Learned estimates of DFT results for possibly hypothetical materials (not first-principles results)

ML-r²SCAN+rVV10 with HSE06 band edges run on hexagonal molybdenum disulfide (0001)/trigonal calcium magnesium nitride (0001) heterojunction, coincidence cell 2 finished: hole barrier from MoS₂ into CaMg₂N₂ = -0.6 eV
ML-r²SCAN+rVV10 with HSE06 band edges run on cubic calcium fluoride (111)/tetragonal calcium hydride chloride (001) heterojunction finished: hole barrier from CaF₂ into CaHCl = -2.9 eV
ML-r²SCAN+rVV10 with HSE06 band edges run on cubic TaRuSb(110)/orthorhombic AgCd₂GaS₄(100) heterojunction finished: hole barrier from TaRuSb into AgCd₂GaS₄ = 1.3 eV
ML-r²SCAN+rVV10 with HSE06 band edges run on hexagonal InGaO₃(10-12)/cubic indium arsenide (110) heterojunction finished: hole barrier from InGaO₃ into InAs = -3.0 eV
ML-r²SCAN+rVV10 with HSE06 band edges run on P63mc BeO(10-10) on I41/amd CaCrO4(100) finished: hole barrier from BeO into CaCrO₄ = 0.7 eV
ML-r²SCAN+rVV10 with HSE06 band edges run on Fm-3m Na2O(111) on Pmc21 InGaN2(100) [wurtzite (11-20)] finished: hole barrier from Na₂O into InGaN₂ = -1.4 eV
ML-r²SCAN+rVV10 with HSE06 band edges run on cubic strontium chloride (110)/cubic beryllium selenide (100) heterojunction finished: hole barrier from SrCl₂ into BeSe = -3.2 eV
ML-r²SCAN+rVV10 with HSE06 band edges run on tetragonal zirconia(001)/monoclinic ScAl₃N₄(010) [wurtzite (11-20)] heterojunction finished: hole barrier from ZrO₂ into ScAl₃N₄ = -1.5 eV
ML-r²SCAN+rVV10 with HSE06 band edges run on orthorhombic strontium hydride (011)/tetragonal selenium dioxide (100) heterojunction finished: hole barrier from SrH₂ into SeO₂ = 1.9 eV
ML-r²SCAN+rVV10 with HSE06 band edges run on cubic sodium iodide (100)/orthorhombic BaAu₂P₄(001) heterojunction finished: hole barrier from NaI into BaAu₂P₄ = -1.4 eV
ML-r²SCAN+rVV10 with HSE06 band edges run on cubic carbon(100)/hexagonal tungsten disulfide (0001) heterojunction finished: hole barrier from C into WS₂ = -1.1 eV
ML-r²SCAN+rVV10 with HSE06 band edges run on trigonal Ge₂As₂Te₅(0001)/rhombohedral Y₆WO₁₂(11-20) heterojunction finished: hole barrier from Ge₂As₂Te₅ into Y₆WO₁₂ = 1.1 eV